Calculated results with some random noise added

approximate DFT-HSE06 run on alpha-quartz SiO2 (space group P3221), C on Si's site next to Hf on Si's site (remark: C_Si–Hf_Si(-2) can rearrange into a lower defect; C_Si–Hf_Si(-2) has rearranged away from the named sites; the host may rearrange around C_Si–Hf_Si(-2); C_Si–Hf_Si can rearrange into a lower defect) finished: transition level above valence band (0/-2) = 7.18 eV
approximate DFT-HSE06 run on alpha-alumina (space group #167), La–vacancy defect pair (La(Al)–V(O)) finished: transition level above valence band (+1/0) = 4.94 eV
approximate DFT-HSE06 run on cubic yttrium oxide, N–H defect pair (N(O)–H(i)) finished: transition level above valence band (+3/0) = 1.51 eV
approximate DFT-HSE06 run on monoclinic HfO2 (space group P21/c), C on O's site next to interstitial Li finished: transition level above valence band (0/-1) = 2.83 eV
approximate DFT-HSE06 run on diamond cubic silicon, Ge–Pt defect pair (Ge(Si)–Pt(Si)) finished: transition level above valence band (+1/0) = 0.19 eV
approximate DFT-HSE06 run on HZO (space group #7), N-on-O substitution (N(O)), alloy with ordered site occupancy finished: transition level above valence band (+1/-1) = 1.85 eV
approximate DFT-HSE06 run on wurtzite gallium nitride (space group #186), Be–Be defect pair (Be(Ga)–Be(Ga)) (remark: the host may rearrange around Be_Ga–Be_Ga(+1)) finished: transition level above valence band (+1/-1) = 0.64 eV
approximate DFT-HSE06 run on C (space group Fd-3m), Mg on C's site next to Si on C's site finished: transition level above valence band (+1/0) = -0.1 eV
approximate DFT-HSE06 run on Si2N2O (space group Cmc21), Al on Si's site next to a vacancy of O finished: transition level above valence band (+1/-1) = 2.38 eV
approximate DFT-HSE06 run on molybdenite (molybdenum disulfide) (space group #194), Ti–vacancy defect pair (Ti(Mo)–V(S)) finished: transition level above valence band (0/-1) = 0.28 eV
approximate DFT-HSE06 run on rhombohedral lanthanum aluminate, Hf–vacancy defect pair (Hf(Al)–V(La)) (remark: the host may rearrange around Hf_Al–v_La(+2); a lower state of Hf_Al–v_La(+2) may be missing; the host may rearrange around Hf_Al–v_La(0)) finished: transition level above valence band (+2/0) = 0.71 eV
approximate DFT-HSE06 run on monoclinic gallium oxide, In–Zn defect pair (In(Ga)–Zn(Ga)) finished: transition level above valence band (0/-1) = 0.82 eV
approximate DFT-HSE06 run on 4H-silicon carbide (space group #186), N–vacancy defect pair (N(C)–V(C)) finished: transition level above valence band (+2/+1) = 1.09 eV
approximate DFT-HSE06 run on wurtzite AlN (space group P63mc), Be on Al's site next to Ge on Al's site finished: transition level above valence band (0/-2) = 4.79 eV
approximate DFT-HSE06 run on wurtzite ZnO (space group P63mc), N on O's site next to S on O's site (remark: N_O–S_O can rearrange into a lower defect) finished: transition level above valence band (+1/0) = 1.41 eV
approximate DFT-HSE06 run on zinc-blende gallium arsenide, C–Ga defect pair (C(As)–Ga(As)) finished: transition level above valence band (0/-1) = 0.58 eV